Calculated results with some random noise added

{"compound": "monoclinic HfO2", "space_group": "P21/c", "system": "nearest-neighbor pair of a Mg_Hf substitution and C replacing an O atom", "method": "approximate HSE06", "E(+2/+1) − E_VBM [eV]": 3.72}
{"compound": "wurtzite GaN", "space_group": "P63mc", "system": "S on N's site next to a vacancy of N", "method": "approximate HSE06", "binding energy of the neutral pair [eV]": 1.02}